LaPd5 on AlP(110) by ML-r2SCAN with HSE06 band edges (remark: this method failed a lab check) → n-type barrier height 0.9 eV
O-terminated diamond(110)–GdB₂ interface by ML-r2SCAN with HSE06 band edges (remark: this method failed a lab check; 4f levels left out) → n-type barrier height 2.5 eV
AlGaN₂(101̄0)–VNi₂Ga interface by ML-r2SCAN with HSE06 band edges (remark: this method failed a lab check) → n-type barrier height 1.8 eV
AlGaN₂(0001)–Ni interface by ML-r2SCAN with HSE06 band edges (remark: this method failed a lab check) → n-type barrier height 2.4 eV
c-BN(001)–Sc₃In interface by ML-r2SCAN with HSE06 band edges (remark: this method failed a lab check) → n-type barrier height 3.1 eV
N-terminated diamond(111)–La₃In interface by ML-r2SCAN with HSE06 band edges (remark: this method failed a lab check) → n-type barrier height 1.3 eV
Si(001)–RhPb interface by ML-r2SCAN with HSE06 band edges (remark: this method failed a lab check) → n-type barrier height 0.6 eV
ErSb on Si(110) by ML-r2SCAN with HSE06 band edges (remark: this method failed a lab check; 4f levels left out) → n-type barrier height 0.6 eV
SiGe(110)–Ta₂Co interface by ML-r2SCAN with HSE06 band edges (remark: this method failed a lab check) → n-type barrier height 0.6 eV
6H-SiC(0001̄)–CuS₂ interface by ML-r2SCAN with HSE06 band edges (remark: this method failed a lab check) → n-type barrier height 1.1 eV
TaSn2 on 6H-SiC(000-1) by ML-r2SCAN with HSE06 band edges (remark: this method failed a lab check) → n-type barrier height 1.7 eV
AlGaN₂(0001)–PdH interface by ML-r2SCAN with HSE06 band edges (remark: this method failed a lab check) → n-type barrier height 2.4 eV